Estimates from a network trained on simulations for materials that may not exist.

ML-r2SCAN meta-GGA predicts that HfNi6GeP3 [P-1] has a CIELAB lightness L* of 75.9. ML-r2SCAN meta-GGA predicts that PdTiY4 [C2/c, #15] has a CIELAB lightness L* of 77.5. ML-r2SCAN meta-GGA predicts that Al5SnSr4Zr [P-6m2, #187] has a CIELAB lightness L* of 77.6. ML-r2SCAN meta-GGA gives ZrRh2Bi5 [Immm] a CIELAB lightness L* of 80.1. ML-r2SCAN meta-GGA predicts that Ge3Hf [Cmcm, #63] has a CIELAB lightness L* of 81.4. ML-r2SCAN meta-GGA gives Hf3Mg7Si4 [R-3m, #166] a CIELAB lightness L* of 77.6. ML-r2SCAN meta-GGA gives Mg3Mn2Ta3 [Pmmm, #47] a CIELAB lightness L* of 79.7. ML-r2SCAN meta-GGA predicts that FeP2PdZr [I-4m2, #119] has a CIELAB lightness L* of 75.4. ML-r2SCAN meta-GGA gives Ba3Li2Mn4 [C2/m, #12] a CIELAB lightness L* of 74.1. ML-r2SCAN meta-GGA predicts that Ga3LaW [I4mm, #107] has a CIELAB lightness L* of 76.4. ML-r2SCAN meta-GGA gives Nb6RuZn [Pm-3, #200] a CIELAB lightness L* of 85.4. ML-r2SCAN meta-GGA predicts that As2BiS3Y6 [C2/m, #12] has a CIELAB lightness L* of 55.6. ML-r2SCAN meta-GGA gives BaCa2Mg2 [P21/m, #11] a CIELAB lightness L* of 81.6. ML-r2SCAN meta-GGA gives GeSSb2Y4 [P2/m, #10] a CIELAB lightness L* of 66.4. ML-r2SCAN meta-GGA gives Pd7AuSn2 [I4/mmm] a CIELAB lightness L* of 80.5. ML-r2SCAN meta-GGA gives Ba2Cu3Ga4Pt [P-4m2, #115] a CIELAB lightness L* of 84.8. ML-r2SCAN meta-GGA gives WV3 [P4/mmm] a CIELAB lightness L* of 79.2. ML-r2SCAN meta-GGA gives GaIr5Mg2Sc2 [P4/mbm, #127] a CIELAB lightness L* of 76.8. ML-r2SCAN meta-GGA gives BGa4La [P6/mmm, #191] a CIELAB lightness L* of 85.9. ML-r2SCAN meta-GGA predicts that MgBeNi3N [P63/mmc] has a CIELAB lightness L* of 74.8. ML-r²SCAN+rVV10 predicts that K5Eu2S5 [P6/mmm] has a CIELAB lightness L* of 42.4. ML-r2SCAN meta-GGA predicts that Nb12Zn3Ga [P2/m] has a CIELAB lightness L* of 82.1. ML-r2SCAN meta-GGA predicts that NiRhTaV [P1, #1] has a CIELAB lightness L* of 80.8. ML-r2SCAN meta-GGA predicts that AgPd14Sn [P4/mmm, #123] has a CIELAB lightness L* of 84.7.